Estimated by a model fitted to DFT

Within estimated r2SCAN+rVV10, the NbP (101)/Pt$_{2}$Ge$_{3}$ (100) interface is found to have a work of separation W$_{sep}$ of 3.34 J/m2.